Surrogate-model predictions

Crystal & Method & Remark & W$_{sep}$ [J/m2] \\
\hline
NiSb$_{2}$(010) (Pnnm)/AlN(11-20) (P6$_{3}$mc) interface & ML-predicted r²SCAN+rVV10 & this method failed a lab check: work of separation & 1.1 \\
Cu$_{3}$Ge(100) (Pmmn)/Ag(100) (Fm-3m) interface & ML-predicted r²SCAN+rVV10 & - & 2.2 \\
ThOTe(001) (P4/nmm)/Ba$_{3}$TiS$_{5}$(001) (I4/mcm) interface & ML-predicted r²SCAN+rVV10 & - & 0.6 \\
VTc(111) (Pm-3m)/CdSnAs$_{2}$(110) (I-42d) interface & ML-predicted r²SCAN+rVV10 & this method failed a lab check: work of separation & 3.1 \\
TaN(10-11) (P-6m2)/BiTi$_{8}$O$_{7}$(010) (Cmmm) interface & ML-predicted r²SCAN+rVV10 & - & 3.3 \\
Ga$_{2}$AsP(100) (P-4m2) [zincblende (110)]/PbS(100) (Fm-3m) interface & ML-predicted r²SCAN+rVV10 & - & 0.5 \\
Ag$_{2}$F(01-11) (P-3m1)/PtTe$_{2}$(0001) (P-3m1) interface & ML-predicted r²SCAN+rVV10 & - & 0.8 \\
Hf$_{5}$Ge$_{3}$(10-10) (P6$_{3}$/mcm)/Au(100) (Fm-3m) interface & ML-predicted r²SCAN+rVV10 & - & 3.8 \\
TbAs(100) (Fm-3m)/CaHBr(001) (P4/nmm) interface & ML-predicted r²SCAN+rVV10 & this method failed a lab check: work of separation & 0.3 \\
I-4 ZnIn2Se4(100) on Fm-3m AgBr(100) & ML-predicted r²SCAN+rVV10 & - & 0.3 \\
CaMg$_{2}$As$_{2}$(0001) (P-3m1)/Bi$_{2}$Se$_{3}$(0001) (R-3m) interface & ML-predicted r²SCAN+rVV10 & - & 0.7 \\
YGe(111) (Cmcm)/TiAl$_{3}$(101) (I4/mmm) interface & ML-predicted r²SCAN+rVV10 & - & 2.3 \\
Fm-3m Co2MnGe(110) on P-62m Pd2Si(10-10) & ML-predicted r²SCAN+rVV10 & - & 3.3 \\
SrMg(100) (Pm-3m)/Ru$_{5}$Si$_{3}$(010) (Pbam) interface & ML-predicted r²SCAN+rVV10 & - & 3 \\
Fm-3m Ag(100) on Pnma SrZnO2(100) & ML-predicted r²SCAN+rVV10 & this method failed a lab check: work of separation & 0.7 \\
La$_{2}$Sn$_{2}$O$_{7}$(100) (Fd-3m)/CaGeN$_{2}$(001) (I-42d) interface & ML-predicted r²SCAN+rVV10 & - & 2.5 \\